Estimates, from a fitted model

# ML-estimated band-gap energy [electron volts]; ML-estimated volume modulus [gigapascals]; ML-estimated total thermal conductivity [W/(m K)]; ML-estimated highest phonon frequency ω_max [cm⁻¹]
CdGa$_{2}$O$_{3.7}$Te$_{0.3}$ = 3.16, 107, 4.6, 713
Sn$_{2}$SbS$_{1.9}$Se$_{0.1}$I$_{3}$ = 1.60, 19.9, 0.53, 282
RbErCdSe1.5S1.5 = 2.77, 32.9, 1.2, 279
Na$_{0.9}$Al$_{0.86}$Sn$_{0.14}$Se$_{2}$ = 2.81, 25.1, 0.9, 429
Ba$_{0.9}$Sr$_{0.1}$Ge$_{2}$As$_{2}$ = 0.81, 50, 1.6, 255
Cd$_{0.98}$Y$_{0.02}$O = 2.60, 146, 6.1, 332
Ag$_{2}$HgGeTe$_{4}$ = 0.39, 42.4, 0.67, 224
AgCl$_{2}$K = 4.27, 27.2, 0.9, 165
YbNbH2Cl4O3 = 3.18, 29.3, 1.6, 2037
Ba$_{2}$CeNbO$_{6}$ = 1.93, 123, 1.8, 719
Zn5Ga2Te8 = 1.77, 41.7, 4.7, 207
Sn2Ge2P2.65 = 0.62, 50, 13, 328
Na$_{2}$ZnSnS$_{4}$ = 2.59, 30.1, 1.9, 381
SmEr2Se4Cl = 1.65, 64, 1.0, 228
RbYTe$_{3}$O$_{8}$ = 3.51, 36.0, 1.2, 780
NNb$_{0.98}$O$_{2}$SrTa$_{0.02}$ (Pnma) = 1.94, 157, 3.2, 798
In$_{2}$Fe$_{3}$Co$_{3}$Sb$_{3}$P$_{6}$ = 0.15, 117, 4.1, 412
Ge$_{0.7}$Zn$_{0.3}$Sb = 0.48, 53, 4.5, 229
GeSe$_{1.8}$Te$_{0.2}$ = 1.89, 20.2, 1.4, 319
SnI1.25F0.75 = 2.56, 20.6, 0.71, 269
GaN0.7Sb0.3 = 0.93, 121, 11, 611
Cs$_{2}$In$_{2}$SiO$_{6}$ = 3.81, 69, 1.9, 946
CdBiCl$_{0.96}$F$_{0.04}$O$_{2}$ = 3.07, 48.7, 1.4, 550
Ba$_{2}$In$_{2}$SeS$_{4}$ = 2.66, 42.8, 0.8, 370